Surrogate-model predictions

Q: What does ML-r2SCAN+rVV10 give for P63/mmc NiAs(10-11) on Cmc21 MoP2(010)?
A: The interfacial work of separation is 1.95 J/m^2.

Q: What does ML-r2SCAN+rVV10 give for Fm-3m Ir(111) on P4/nmm BaZrN2(001) (remark: this method failed a lab check: work of separation)?
A: The interfacial work of separation is 1.67 J/m^2.

Task: estimate the ML-r2SCAN+rVV10 result for barium zincate (10-12) covered by monoclinic gallium oxide (100).
Answer: interfacial work of separation 1.04 J/m^2

Q: What does ML-r2SCAN+rVV10 give for the cobalt(0001)–Ti-terminated Ti2SC(0001) (211 MAX type) interface (remark: this method has passed no lab check, and failed one on pairs that react)?
A: The interfacial work of separation is 4.69 J/m^2.